Machine-learning estimates, not calculations

bixbyite In2O3 (Ia-3), Nb_In substitution paired with S on the O site by surrogate HSE06 (remark: shallow levels aren't counted) => +8/+6 level, VBM-referenced 0.36 eV
InGaZnO4 (P2/m), substitutional Be on the Ga sublattice paired with a Mg atom occupying an In site, an ordered alloy by ML-estimated HSE06 (remark: shallow levels aren't counted) => ε(0/-1) referenced to the valence band edge 0.73 eV
w-AlN, complex of Mo replacing an Al atom and substitutional Ta on the Al sublattice by estimated HSE06 (remark: shallow levels aren't counted) => -1/-2 ionization level above the VBM 5.49 eV
zinc-blende AlAs (F-43m), first-neighbour pair formed by the Ti_Al substitutional defect and substitutional Ti on the Al site by ML-predicted HSE06 => binding energy (positive if they attract) (Ti_Al(0) + Ti_Al(+1) → Ti_Al–Ti_Al(+1)) 0.16 eV
anatase TiO2, Mg on the Ti site beside Cl on the O site by estimated HSE06 => Fermi-level-dependent binding energy at mid-gap 0.6 eV
theta-Al2O3 (C2/m), Hf_Al-Li_i pair by ML-predicted HSE06 (remark: shallow levels aren't counted) => 0/-2 level, VBM-referenced 6.55 eV
wurtzite GaN, complex of oxygen replacing a nitrogen atom and a Fe_i interstitial by ML-predicted HSE06 => neutral binding energy 0.14 eV
wurtzite ZnO, complex of substitutional Ag on the Zn sublattice and As on the O site by estimated HSE06 => pair binding energy at total charge +2 2.1 eV
monoclinic HfO2, interstitial Ni next to interstitial O by ML-predicted HSE06 => binding energy (positive if they attract) (between neutral defects) 2.23 eV
hafnon (HfSiO4), N at an O site paired with substitutional Sb on the Si sublattice by estimated HSE06 (remark: shallow levels aren't counted) => +2/+1 ionization level above the VBM 1.02 eV
monoclinic ZrO2 (P21/c), In replacing a Zr atom next to La in place of one Zr atom by ML-HSE06 => binding energy with the Fermi level at the host's own trapped hole's level 0.98 eV
fluorite-type NiSi2, vacancy-mediated O_Si (V_Si partner) by ML-r2SCAN => migration barrier 1.59 eV
silicon, Mn_i defect in the first coordination shell of the Ag_Si substitutional defect by surrogate HSE06 => defect-pair binding energy for Ag_Si(-1) + Mn_i(+1) → Ag_Si–Mn_i(0) 1.86 eV
β-Ga2O3, N on O's site next to Te on O's site by ML-HSE06 => binding energy (positive if they attract) (N_O(+1) + Te_O(+2) → N_O–Te_O(+3)) 1.1 eV
Ge-I, complex of the Sn_Ge substitutional defect and an extra F atom between lattice sites at nearest-neighbour separation by ML-predicted HSE06 => binding energy (positive if they attract) (Sn_Ge(0) + F_i(-1) → Sn_Ge–F_i(-1)) -0.01 eV
bixbyite Y2O3, single Be atom replacing Y as a nearest neighbour of a single Hf atom replacing Y by surrogate HSE06 => binding energy at E_F = mid-gap 0.5 eV
CdTe (F-43m), interstitial gold diffusion, zinc-blende, charge +3 by ML-estimated r2SCAN => migration barrier 0.91 eV
zinc-blende InP, first-neighbour pair formed by interstitial Be and the Se_P substitutional defect by surrogate HSE06 => defect-pair binding energy for Se_P(+1) + Be_i(+2) → Se_P–Be_i(+3) -0.86 eV
zinc-blende SiGe (F-43m), C_Ge-Cr_i pair, an ordered alloy by ML-HSE06 => pair binding energy at total charge 0 0.38 eV
zinc-blende GaSb, Ca on Ga moving with a neighbouring V_Ga [-4] by ML-estimated r2SCAN => migration barrier 2.3 eV
4H-SiC, diffusing Cu interstitials carrying total charge +2 by surrogate HSE06 => activation energy for migration 1.72 eV
CuAu-I ordered InGaAs2, interstitial Ni atom as a nearest neighbour of a single Mg atom replacing Ga, an ordered alloy by ML-predicted HSE06 (remark: shallow levels aren't counted) => CBM-referenced depth of ε(+1/0) 0.27 eV
wurtzite BeO (P63mc), O vacancy beside In replacing a Be atom by ML-HSE06 => fixed-charge binding energy for In_Be(0) + v_O(0) → In_Be–v_O(0) 4.08 eV
h-BN (P63/mmc), Ge at a site normally held by B as a nearest neighbour of a single Ti atom replacing B by ML-HSE06 => binding energy of the complex formed via Ge_B(-1) + Ti_B(0) → Ge_B–Ti_B(-1) 0.96 eV
zinc-blende GaAs, Cu substituting for Ga with Mo at a site normally held by Ga as its nearest neighbour by ML-HSE06 (remark: shallow levels aren't counted) => transition level above valence band (-1/-2) 1.27 eV
rock-salt MgO, one Fe atom in an interstitial position and N at a site normally held by O on neighbouring sites by ML-HSE06 (remark: shallow levels aren't counted) => ε(+1/0) above the valence band maximum 3.79 eV
ZrN (Fm-3m), vacancy-mediated potassium diffusion, rock-salt, on Zr's site, paired with a vacancy of Zr by ML-predicted r2SCAN => diffusion barrier 3.36 eV
β-Si3N4, As_Si-Mg_Si pair by surrogate HSE06 => binding energy associated with As_Si(+1) + Mg_Si(0) → As_Si–Mg_Si(+1) 0.47 eV
CaF2 (Fm-3m), In occupying one Ca site with Zr occupying one Ca site as its nearest neighbour by ML-predicted HSE06 => stabilization energy of the pair in In_Ca(+1) + Zr_Ca(0) → In_Ca–Zr_Ca(+1) 0.95 eV
zinc-blende GaP, Be atom at an interstitial site, q = 0 by ML-HSE06 => migration barrier 0.87 eV
Hf0.5Zr0.5O2 in hafnia's polar orthorhombic form, with Hf and Zr in alternate (001) planes, complex of a scandium atom occupying a hafnium site and a Sc_Zr substitution by ML-HSE06 (remark: shallow levels aren't counted) => transition level above valence band (0/-2) 1.21 eV
α-quartz SiO2, Cu atom occupying a Si site paired with a S atom occupying an O site by ML-HSE06 => neutral binding energy 4.39 eV